amorphous Si62Y25Al13 oxide / an ML model of a learned potential / ρ 3.03 g/cc
amorphous Si$_{0.56}$Sc$_{0.3}$Ta$_{0.14}$O$_x$N$_y$ (N/(N+O) = 0.38) / an ML model of a learned potential / ρ 3.94 g/cc
amorphous Si58Mg42 oxynitride with 14% N / an ML model of a learned potential / ρ 2.65 g/cc
amorphous Ta$_2$O$_5$/Y$_2$O$_3$-doped SiO$_2$ (5.5 mol% Ta$_2$O$_5$ and 5 mol% Y$_2$O$_3$) / an ML model of a learned potential / ρ 2.92 g/cc
amorphous Al$_2$O$_3$-Ta$_2$O$_5$-SiO$_2$ (31.7 mol% Al$_2$O$_3$ and 30.9 mol% Ta$_2$O$_5$, balance SiO$_2$) / an ML model of a learned potential / ρ 4.50 g/cc
amorphous Ge54Co25Al21 oxynitride with 23% N / an ML model of a learned potential / ρ 3.75 g/cc
amorphous Si$_{0.47}$Ta$_{0.43}$Al$_{0.1}$O$_x$N$_y$ (N/(N+O) = 0.17) / an ML model of a learned potential / ρ 4.65 g/cc
amorphous Si$_{0.75}$Mg$_{0.25}$O$_x$N$_y$ (N/(N+O) = 0.09) / an ML model of a learned potential / ρ 2.46 g/cc